According to ML-DFT-r2SCAN, UMnC$_{2}$ (C2/c, no. 15) has a maximum integrated spin magnetization within an atomic sphere of 2.68 μ_B.
At the ML-DFT-r2SCAN level, FeIr$_{8}$Zn$_{2}$ (C2/m, no. 12) shows a maximum integrated spin magnetization within an atomic sphere of 3.20 μ_B.
According to ML-r2SCAN+U, SrNi$_{2}$TeO$_{6}$ (R3, no. 146) has a maximum integrated spin magnetization within an atomic sphere of 1.69 μ_B.
According to ML-DFT-r2SCAN, Al$_{2}$Fe$_{6}$NiPt$_{5}$ (P4$_{2}$/mmc, no. 131) has a maximum integrated spin magnetization within an atomic sphere of 3.23 μ_B.
At the ML-r2SCAN+rVV10 level, KAgPuS$_{3}$ (Cmcm, no. 63) shows a maximum integrated spin magnetization within an atomic sphere of 4.17 μ_B.
According to ML-DFT-r2SCAN, Ti$_{3}$Ga$_{2}$Ir$_{2}$C$_{4}$ (C2/m, no. 12) has a maximum integrated spin magnetization within an atomic sphere of 0.22 μ_B.
At the ML-DFT-r2SCAN level, MnMg$_{6}$Zn (P4/mmm, no. 123) shows a maximum integrated spin magnetization within an atomic sphere of 3.96 μ_B.
According to ML-r2SCAN+U, Mg3SeMn2O9 (C2/m) has a maximum integrated spin magnetization within an atomic sphere of 3.36 μ_B.